At the ML-DFT (r2SCAN) level, BaAgInGe₂ [I-4m2] shows a Young's modulus of 70 GPa.